These calculated values have been blurred a little, so none is exact.

The approximate r2SCAN+rVV10 with HSE06 band edges number for the electron barrier from ZrSe₃ into LaOCl of a LaOCl/ZrSe₃ heterobilayer is about 2.75 eV.
The predicted electron barrier from ZrSSe into GaS for GaS on ZrSSe, using approximate r2SCAN+rVV10 with HSE06 band edges, is 1.6 eV.
The approximate r2SCAN+rVV10 with HSE06 band edges data give the electron barrier from HfNI into PbI₂ for PbI2 on HfNI as about -0.42 eV.
Property: electron barrier from PdS₂ into MoTeS; system: a MoTeS/PdS₂ heterobilayer; approximate r2SCAN+rVV10 with HSE06 band edges value: -1.0 eV.
Turning to a ZrSe₂/MoₓW₁₋ₓS₂ (x = 0.75) heterobilayer, the approximate r2SCAN+rVV10 with HSE06 band edges electron barrier from Mo₀.₇₅W₀.₂₅S₂ into ZrSe₂ amounts to -1.09 eV.
The approximate r2SCAN+rVV10 with HSE06 band edges data give the electron barrier from ZrNCl into InSe for an InSe/ZrNCl heterobilayer as about 0.41 eV.
Turning to PbI2 on TiNBr, the approximate r2SCAN+rVV10 with HSE06 band edges electron barrier from TiNBr into PbI₂ amounts to about 0.81 eV.
Result for a phosphorene/In2Se3-tet heterobilayer, approximate r2SCAN+rVV10 with HSE06 band edges level, electron barrier from In₂Se₃-tet into phosphorene: about 0.04 eV.
If approximate r2SCAN+rVV10 with HSE06 band edges is used for a SiH/Bi₂Se₃ heterobilayer, the resulting electron barrier from Bi₂Se₃ into SiH is about 2.67 eV.
Next is a HfNCl/BiITe heterobilayer, where approximate r2SCAN+rVV10 with HSE06 band edges puts the electron barrier from BiITe into HfNCl at 0.73 eV.
In the case of a MgI₂/YOBr heterobilayer, the electron barrier from YOBr into MgI₂ from approximate r2SCAN+rVV10 with HSE06 band edges is about -0.31 eV.
The electron barrier from MoTe₂ into Mo₀.₅W₀.₅S₂ that approximate r2SCAN+rVV10 with HSE06 band edges assigns to a MoₓW₁₋ₓS₂ (x = 0.5)/MoTe₂ heterobilayer is -0.3 eV.
For an antimonene/HfS₂ heterobilayer (remark: unreliable, as it has next to no gap), the electron barrier from HfS₂ into antimonene expected from approximate r2SCAN+rVV10 with HSE06 band edges is 1.0 eV.
